AlP0.6875Sb0.3125/GaP on AlP(001) by ML-HSE06 + SOC (remark: this method failed a lab check) -> conduction band step from AlP0.6875Sb0.3125 to GaP 0.59 eV
CsAuH4 (C2/c) by ML-r2SCAN -> CBM effective mass 0.86 m₀
film of Na2S(110) on CsBr(110) by ML-r²SCAN+rVV10 (remark: this method failed a lab check) -> work of separation 0.40 J/m2
melt-quenched amorphous Si–As–Se–S (19 at.% Si, 30 at.% As, 16 at.% Se and 35 at.% S) by ML-r²SCAN+D3 (remark: a learned potential made the glass) -> energy of formation per atom -0.29 eV/atom
I4/mmm Ba2ZrS4(001) on Pm-3m Ni3Ge(110) by ML-r²SCAN+rVV10 (remark: this method failed a lab check) -> work of separation 1.85 J/m2
CaHg2Bi2O6 (Cmcm) by ML-r2SCAN -> predicted band gap 1.80 eV
C6H14I4N2O2Zn (P-1) by ML-r2SCAN -> CBM effective mass 3.1 m₀
Mg2TiO4 (Pnma), O_i center by ML-HSE06 (remark: further charges may be stable) -> E(+1/0) - E_VBM 0.95 eV
Sr2VN3 (Cmc21), Va_V center, Δμ at the growth limit of lowest defect ΔH_f by ML-r²SCAN with HSE06 band edges (remark: further charges may be stable) -> defect formation enthalpy with the Fermi energy at midgap 3.63 eV
ordered Ga0.75Al0.25P (I-42m), Ge_P center by ML-r²SCAN with HSE06 band edges (remark: further charges may be stable) -> E(0/-1) - E_VBM 0.49 eV
interface of BaSnO3 with SrHfO3, coherently strained to (001)-oriented LaScO3 by an ML model of a dielectric-dependent hybrid + SOC (remark: this method failed a lab check) -> conduction band step from BaSnO3 to SrHfO3 3.11 eV
TiMnPd14 (P4/mmm) by ML-r2SCAN -> plasma frequency 4.26 eV
Be3Sb2 (P-3m1), Sc_Be center by ML-HSE06 (remark: further charges may be stable) -> E(+1/0) - E_VBM 0.45 eV
NbRu(TeO4)2 (C2/m) by ML-r2SCAN -> modulus of elasticity in shear 45.0 GPa
Sr3Ga2As4 (Pnnm) by ML-r²SCAN+rVV10 -> CBM effective mass 0.170 m₀
Mo2GaC(0001) on PbTe(100) by ML-r²SCAN+rVV10 with HSE06 band edges (remark: this method failed a lab check) -> n-SBH -0.24 eV